# ML estimates for possibly hypothetical materials

Crystal; Symmetry; Method; Ionisation energy [eV]
V4NaO10F(010) surface; Cm; ML-r2SCAN; 7.67
BC7S3Cl7OF4(11-20) surface; R3m; ML-r²SCAN+rVV10; 6.47
silver metaantimonate(010) surface; Cmcm; ML-r2SCAN; 5.07
SnPt3Cs2Te6(10-17) surface; R-3m; ML-r²SCAN+rVV10; 4.18